Output of a DFT surrogate for real and hypothetical materials

When FeNp(PO4)2 (P-3m1, trigonal) is calculated with ML-r2SCAN+U shifted to the HSE06 gap, the efficiency of an ideal solar cell 0.5 μm thick by direct absorption is 2.7 %.

We ran ML-r2SCAN with HSE06 band edges on TaNi2Ga on CdSe(10-10) (remark: this method failed a lab check) and found that its hole barrier is 1.54 eV.

We ran ML-r2SCAN on Lu8Mg3AlCo2Pb3 (I-4m2, tetragonal) and found that its lead of parallel spins over the best other order is -9 meV per magnetic atom.

When PbGe2S4 (Ama2) is calculated with ML-HSE06, the reflectance below the gap is 0.204.

When ZrInBr3Cl3F (I-4, tetragonal) is calculated with ML-r2SCAN+rVV10, the hole density of states mass is 9.7 m_e.

When YMgCuGa2 (I-4m2, tetragonal) is calculated with ML-r2SCAN, the elastic constant (C33) is 136 GPa.

When YCuZrS4 (Imma, orthorhombic) is calculated with ML-r2SCAN, the distance to the next valence band is 0.004 eV.

We ran ML-HSEsol on SnSb2O7 (Cm) and found that its net moment is 0.000 μB/atom.

When RbNa2(O2)2 (P1, triclinic) is calculated with ML-r2SCAN, the elastic constant (C13) is 18 GPa.

When TaMn2Ag3Se18 (P4mm, tetragonal) is calculated with ML-r2SCAN+rVV10, the spin polarisation at Fermi level is 33 %.

We ran ML-r2SCAN on HfRuSi (P4/nmm, tetragonal) and found that its states at Fermi level is 0.390 per eV per atom.

When perovskite terbium scandate is calculated with ML-r2SCAN, the Debye temperature of the mean phonon frequency is 640 K.

We ran ML-r2SCAN+rVV10 on KLiTeCl6 (P312, trigonal) and found that its electron mass (in the ab plane) is 2.13 m_e.

We ran ML-r2SCAN+rVV10 on chalcopyrite BeGeN2 and found that its Young's modulus is 384 GPa.

We ran ML-r2SCAN+rVV10 on TiH7C6Cl4F10 (P21/c, monoclinic) and found that its mean sound speed is 1.86 km/s.

We ran ML-r2SCAN+rVV10 shifted to the HSE06 gap on FrGaPo2 (Cmcm, orthorhombic) and found that its estimated onset above band gap is 0.303 eV.